Approximate values: calculated results with some random noise added.

For the binding energy (positive if they attract) (between neutral defects) of the Al_Zr–V_O center in ordered Hf₀.₅Zr₀.₅O₂ (Pc, compositionally ordered alloy), approximate HSE06 hybrid DFT yields about 3.52 eV.
The segregation energy (from the interior of Ge) for C in place of Ge or Si at the interface of Ge on Si(111) (1.95×10¹⁴ per cm²), according to approximate HSE06 hybrid DFT, is -0.2 eV.
Approximate r2SCAN meta-GGA predicts the vacancy formation energy for diffusion of the Co_Nb-V_Nb complex in columbium to be about 2.67 eV.
The approximate r2SCAN meta-GGA prediction for the migration barrier (within the (0 0 1) plane) of diffusion of interstitial Br in carborundum (P6₃mc, 4H, 1- charge state) is 0.54 eV.
According to approximate HSE06 hybrid DFT, the binding energy (positive if they attract) (between neutral defects) for the In_Sn–V_Sn center in alpha-tin(II) oxide (P4/nmm) equals about 0.1 eV.
Modelling diffusion of interstitial Sb in zirconium oxide (P2₁/c, monoclinic, 1- charge state) with approximate HSE06 hybrid DFT, one finds that the migration barrier (within the (1 0 0) plane) is about 2.28 eV.
The migration barrier (along [0 1 0]) obtained with approximate HSE06 hybrid DFT for diffusion of interstitial H in aluminium oxide (C2/m, θ-phase, 1- charge state) is about 1.37 eV.
Q: What is the approximate r2SCAN meta-GGA solute-vacancy binding energy (positive if they attract) for diffusion of the W_Ag-V_Ag complex in metallic silver (remark: The lowest form has the vacancy as far from the guest as the definition allows, so they may repel, and be kept together only by the definition)? A: 0.0 eV.
